Estimates, from a fitted model

# ML-estimated bulk modulus [GPa]; ML-estimated enthalpy of formation [eV/atom]; ML-estimated total thermal conductivity [W/m·K]; ML-estimated volume per atom [Å³ per atom]
Rb$_3$H$_7$Fe$_2$ is 21.7, -0.18, 1.65, 15.93
Eu2Ga6Ge5 is 58, -0.39, 9.9, 21.4
K$_4$PbBr$_6$ is 13.3, -1.68, 0.50, 35.0
V$_{1.1}$Se$_{0.4}$Te$_{1.6}$ is 38.7, -0.50, 2.72, 23.3
Ni0.54Zn0.46O (Fm-3m) is 183, -1.50, 10.9, 9.51
Pr2Ge4As6C (P21/c) is 57, -0.44, 1.82, 22.5
Sr$_2$ZnO$_3$ is 99, -2.65, 2.46, 14.95
Ba$_{0.36}$La$_{0.64}$FeO$_{2.833}$ is 145, -2.72, 3.49, 12.87
LaAs$_3$Se$_9$ (Cc, monoclinic) is 21.3, -0.48, 0.76, 27.6
PbO$_{1.8893}$P$_{0.0787}$ is 97, -1.14, 1.88, 14.87
RbEu(FeSb)$_4$ is 41.5, -0.34, 1.79, 23.8
K$_3$Er$_3$Co$_3$Te$_7$S$_6$ is 37.7, -1.11, 2.99, 26.3
Rb$_2$Sn$_3$Br$_8$ is 14.1, -1.21, 0.409, 33.9
Mg$_{0.93}$Mn$_{0.07}$Cr$_2$O$_4$ is 194, -2.63, 9.6, 10.35
GdNiO$_{2.218}$S$_{0.75}$ (Pnma, orthorhombic) is 120, -2.36, 3.35, 13.43
LaNCd$_4$ is 68, -0.36, 5.5, 21.0
NiF is 104, -1.41, 32.3, 10.88
EuVS4 (I41/amd) is 47.7, -1.38, 2.31, 22.4
FeH is 168, -0.01, 29.4, 6.89
HfGa2Ni3Sn3 is 118, -0.43, 22.7, 17.33
Ce$_3$Sb$_2$ is 59, -1.13, 1.72, 31.1
Pd$_3$N is 182, 0.08, 16.3, 12.65
LaAl$_5$ is 74, -0.33, 32.3, 20.8
Nb$_{0.94}$Ru$_{0.06}$ is 183, -0.05, 31.9, 17.70
CeAs$_2$H$_2$CSe$_6$ is 22.6, -0.40, 1.06, 23.0
Cs$_3$P (P6$_3$/mmc, hexagonal) is 12.9, -0.38, 0.492, 44.0
In$_{0.2}$Ga$_{0.8}$P is 82, -0.48, 20.0, 21.3
Cd$_{0.97}$O$_{0.03}$ is 47.2, -0.05, 64, 21.4
Mn3.61Sn0.39 is 98, -0.04, 5.3, 13.69
Fe$_{2.925}$Co$_{0.0729}$Ni$_{0.0081}$Mg$_{0.069}$Al$_{1.9}$Si$_3$O$_{12}$ is 178, -2.73, 4.26, 9.58
ZrO1.92S0.08 is 186, -3.74, 5.4, 11.76
CoP$_{0.96}$Cu$_{0.04}$S is 149, -0.59, 14.3, 13.56